{"formula": "orthorhombic Ag-In-Bi compound AgIn3Bi2", "sg": "Cmcm", "xc": "ML-HSE", "estimated fundamental gap including spin–orbit effects [eV]": 0.00}
{"formula": "monoclinic Ba3La2(PO4)4", "sg": "C2/c", "xc": "ML-r²SCAN", "estimated fundamental gap including spin–orbit effects [eV]": 5.40}
{"formula": "orthorhombic barium lanthanum nickel oxide Ba2LaNi3O7", "sg": "Pmmm", "xc": "ML-r²SCAN", "estimated fundamental gap including spin–orbit effects [eV]": 0.00}
{"formula": "trigonal Ac2H2TeS", "sg": "P-3m1", "xc": "ML-HSE", "estimated fundamental gap including spin–orbit effects [eV]": 2.56}
{"formula": "triclinic RbSbS3", "sg": "P-1", "xc": "ML-HSE", "estimated fundamental gap including spin–orbit effects [eV]": 2.45}
{"formula": "NdYH6S4O18", "sg": "P-4m2", "xc": "ML-r2SCAN+rVV10", "remark": "4f levels left out", "estimated fundamental gap including spin–orbit effects [eV]": 6.29}
{"formula": "monoclinic Ta2SbSe2", "sg": "P21/m", "xc": "ML-r²SCAN", "estimated fundamental gap including spin–orbit effects [eV]": 0.00}
{"formula": "trigonal CsYP2Se6", "sg": "P312", "xc": "ML-HSE", "estimated fundamental gap including spin–orbit effects [eV]": 2.87}
{"formula": "NiPdO4", "sg": "I41md", "xc": "ML-r2SCAN+U", "estimated fundamental gap including spin–orbit effects [eV]": 0.05}
{"formula": "tetragonal Ca-Y-Cu-Ga compound CaYCu2Ga4", "sg": "P-42m", "xc": "ML-r²SCAN", "estimated fundamental gap including spin–orbit effects [eV]": 0.01}
{"formula": "triclinic Zn12Ge5O21(SeO3)", "sg": "P1", "xc": "ML-r2SCANh", "estimated fundamental gap including spin–orbit effects [eV]": 3.45}
{"formula": "orthorhombic gold gallium chromium oxide Au2GaCrO8", "sg": "Cmmm", "xc": "ML-r²SCAN", "estimated fundamental gap including spin–orbit effects [eV]": 0.01}